Machine-learning estimates, not calculations

[estimated r2SCAN+rVV10] I4/mcm Hf2Si(211) on I4/mmm TiAl3(101): work of separation = 3.37 J/m^2
[estimated r2SCAN+rVV10] MgI2(01-11)/SrZn2P2(10-11): work of separation = 0.55 J/m^2
[estimated r2SCAN+rVV10] Cmmm Nb5B6(010) on I4/mmm Mn2Au(001): work of separation = 4.96 J/m^2
[estimated r2SCAN+rVV10] AlN(11-20)/ZnO(10-10): work of separation = 2.21 J/m^2
[estimated r2SCAN+rVV10] Ca4P2O(001)/Ag2SiO3(001): work of separation = 1.84 J/m^2
[estimated r2SCAN+rVV10] bcc W(110)/BaSiF6(10-10) (remark: this method failed a lab check: work of separation): work of separation = 0.39 J/m^2
[estimated r2SCAN+rVV10] Ir3Si4(100)/TiGa3(001): work of separation = 3.14 J/m^2
[estimated r2SCAN+rVV10] Na(110)/NbSe2(0001): work of separation = 1.45 J/m^2
[estimated r2SCAN+rVV10] Pd7Se2(001)/Ir3Si4(100): work of separation = 3.72 J/m^2
[estimated r2SCAN+rVV10] NbPd3(101)/MgAu(111): work of separation = 3.13 J/m^2
[estimated r2SCAN+rVV10] Ti5Te4(100)/TiO2(101) [I41/amd] (remark: this method failed a lab check: work of separation): work of separation = 0.79 J/m^2
[estimated r2SCAN+rVV10] Hf3AlN(001)/W5Si3(101): work of separation = 4.37 J/m^2
[estimated r2SCAN+rVV10] NiB(110)/BaNb7O9(001): work of separation = 1.72 J/m^2
[estimated r2SCAN+rVV10] Fd-3m HfMo2(100) on P6/mmm NbB2(0001): work of separation = 5.42 J/m^2
[estimated r2SCAN+rVV10] Im-3m Fe(110) on P4/mbm V3B2(110): work of separation = 5.37 J/m^2
[estimated r2SCAN+rVV10] P4/mmm TiAl(110) on Pm-3m SmRh(111): work of separation = 3.49 J/m^2
[estimated r2SCAN+rVV10] CuZn(110)/In2O3(0001) (corundum structure) interface (remark: this method failed a lab check: a work of adhesion's change between two substrates): work of separation = 1.56 J/m^2
[estimated r2SCAN+rVV10] P63/mmc Sr(0001) on P-3m1 Zr5Te6(11-20): work of separation = 1.44 J/m^2
[estimated r2SCAN+rVV10] Fm-3m Li2Se(110) on P4/nmm PrOBr(001): work of separation = 0.3 J/m^2
[estimated r2SCAN+rVV10] Pnma SrRuO3(010) on Fm-3m BaO(100) (remark: this method failed a lab check: work of separation): work of separation = 3.13 J/m^2
[estimated r2SCAN+rVV10] Mo3Ge(111)/Si(111) (remark: this method failed a lab check: work of separation): work of separation = 4.2 J/m^2
[estimated r2SCAN+rVV10] cubic C(110)/cubic CuI(110): work of separation = 1.19 J/m^2
[estimated r2SCAN+rVV10] Th(100)/tetragonal HfO2(001) (remark: this method failed a lab check: work of separation): work of separation = 2.23 J/m^2
[estimated r2SCAN+rVV10] TiB2(10-12)/B6As(0001) (remark: this method failed a lab check: work of separation): work of separation = 3.32 J/m^2